Task: estimate the ML-r²SCAN result for the (110) surface of Hf2Pt2InSb [I-42d].
Answer: surface energy γ 1.9 J/m2

Task: estimate the ML-r2SCAN+rVV10 result for the B₂Na₂O₅Zn (001) surface [C2/c].
Answer: valence band maximum below the vacuum level 5.2 eV

Task: estimate the ML model of a dielectric-dependent hybrid + SOC result for β-Al0.5In0.25Ga1.25O3/β-Al1.5Ga0.5O3 on β-Al0.25Ga1.75O3(−201) (remark: this method failed a lab check).
Answer: conduction band discontinuity ΔE_c (positive if higher in β-Al₁.₅Ga₀.₅O₃) 1.0 eV

Q: What does ML-r²SCAN give for As₂CaCr₂Sb₉Tm₁₅ [I4/mmm]?
A: The average linear thermal expansivity at T = 300 K is 12 ×10⁻⁶ K⁻¹.

Q: What does ML-r2SCAN+rVV10 give for Br₁₀Co₂Mn₂Tl [P-1]?
A: The electron effective mass is 7 m₀.

Q: What does ML-r²SCAN give for GdAsO [Imm2]?
A: The bulk modulus is 88 GPa.

Task: estimate the ML-HSE06 + SOC result for the W/Cd₀.₀₆₂₅Mg₀.₉₃₇₅S₀.₇₅Se₀.₂₅ heterojunction, coherently strained to (001)-oriented Si₀.₁₂₅Ge₀.₈₇₅ (remark: this method failed a lab check).
Answer: conduction band discontinuity ΔE_c (positive if higher in Cd₀.₀₆₂₅Mg₀.₉₃₇₅S₀.₇₅Se₀.₂₅) 0.2 eV

Task: estimate the ML-r2SCAN+rVV10 with HSE06 band edges result for a Br-site vacancy in AcBr₃ [P6₃/m] (remark: further charges may be stable).
Answer: (0/−) CTL above the VBM 4.7 eV

Task: estimate the ML-r2SCAN+U+rVV10 result for Cl₃CrFLu₂ [Cmmm].
Answer: electron effective mass 1.4 m₀

Q: What does ML-r2SCAN and r2SCAN+rVV10 give for Sr2MgAs2 [Cmc21]?
A: The electronic dielectric constant is 7.4.

Q: What does ML-r2SCAN with HSE06 band edges give for a film of Zr₂Ni on InGaAs₂(110) (remark: this method failed a lab check)?
A: The electron barrier height is -0.1 eV.

Q: What does ML-HSEsol give for Ag₈Ga₇Mg₁₆O₃₂Sb [I-42m]?
A: The ΔE_f is -2.0 eV per atom.

Task: estimate the ML-r2SCAN+rVV10 with HSE06 band edges result for N replacing Te in MgTe [F-43m] (remark: further charges may be stable).
Answer: (0/−) CTL above the VBM 0.5 eV

Task: estimate the ML-r2SCAN+rVV10 result for RbLaSe₂(0001) (R-3m) deposited on Pb₃O₄(110) (Pbam) (remark: this method failed a lab check).
Answer: separation work 0.5 J/m2

Q: What does ML-r²SCAN give for GaMg₈Sn₂ [C2/m]?
A: The ω_p is 5.1 eV.

Task: estimate the ML-r2SCAN+rVV10 with HSE06 band edges result for I4/mmm In(101) on P2/c GdTaO4(010) (remark: this method failed a lab check; 4f levels left out).
Answer: electron barrier height 0.8 eV